{"formula": "NaSbO3/LaAlO3 on Na0.5Ag0.5SbO3(001)", "xc": "an ML model of a dielectric-dependent hybrid + SOC", "remark": "this method failed a lab check", "valence band step from LaAlO3 to NaSbO3 [eV]": -0.84}
{"formula": "amorphous Al31.2Si5Ti2.3O61.5", "xc": "ML-r2SCAN with HSE06's shift", "remark": "a learned potential made the glass; this method failed a lab check", "predicted band gap energy by the Tauc method [eV]": 4.35}
{"formula": "Ca2GaIrO6", "sg": "No. 12", "xc": "ML-HSE06 with spin-orbit coupling where it matters, averaged at 300 K, over all directions", "direction-averaged hole mass from HSE06 [m_e]": 3.4}
{"formula": "(110) Ba10La5Mo2Rh3O30 surface", "sg": "No. 216", "xc": "an ML model of the study of adsorption in HSE06+D4 (starting from r2SCAN's structures)", "ΔE_O* (HSE06+D4) [eV]": 1.65}
{"formula": "I4/mmm K2HgO2(001) on Imma SiB3(010)", "xc": "ML-r2SCAN+rVV10 with HSE06 band edges", "valence band step from SiB3 to K2HgO2 [eV]": 0.73}
{"formula": "amorphous Al20.9Ca14.2Si9.3O38.3N17.2", "xc": "ML-r2SCAN+rVV10", "remark": "a learned potential made the glass", "elastic modulus [GPa]": 121}
{"formula": "YIn3/GaP(110) interface", "xc": "ML-r²SCAN", "specific interface energy γi [J m⁻²]": 0.42}
{"formula": "Lu6MoO12", "sg": "R-3", "case": "interstitial H, in the growth that favours it most", "xc": "ML-r2SCAN with HSE06 band edges", "remark": "further charges may be stable", "defect formation energy at mid-gap [eV]": -0.12}
{"formula": "(131) Sc5Mn surface", "sg": "No. 65", "xc": "ML-r²SCAN", "E_surf [J m⁻²]": 1.21}
{"formula": "amorphous SiO2/HfO2 stack with an oxide layer whose cations are 75% bismuth and 25% barium", "xc": "ML-r²SCAN", "remark": "a learned potential made the glass; this method failed a lab check; the HfO2 is largely crystalline", "ΔVT [V]": -0.994}
{"formula": "junction between KNbO3 and La0.5Bi0.5AlO3 grown on SrTiO3(001)", "xc": "an ML model of a dielectric-dependent hybrid + SOC", "remark": "this method failed a lab check", "conduction band step from KNbO3 to La0.5Bi0.5AlO3 [eV]": 1.56}
{"formula": "RbNaEr4Ta2W4O24", "sg": "No. 5", "xc": "ML-PBE0", "ε_inf": 3.80}
{"formula": "V7(PO4)6", "sg": "P-1", "xc": "ML-PBEsol+U", "remark": "without LO-TO splitting", "maximum zone-center phonon frequency (no LO-TO splitting) [cm⁻¹]": 1160}
{"formula": "amorphous SiO2/HfO2 stack with an oxide layer whose cations are 75% ytterbium and 25% neodymium", "xc": "ML-r²SCAN", "remark": "a learned potential made the glass; this method failed a lab check; the HfO2 is largely crystalline", "ΔVT [V]": -0.349}
{"formula": "BaAlGa", "sg": "No. 194", "xc": "ML-r²SCAN", "shear modulus [GPa]": 28.7}
{"formula": "BaSmCuSe3", "sg": "Pnma", "xc": "ML-DD-r2SCANH with spin-orbit coupling", "remark": "4f levels left out", "predicted band gap [eV]": 1.94}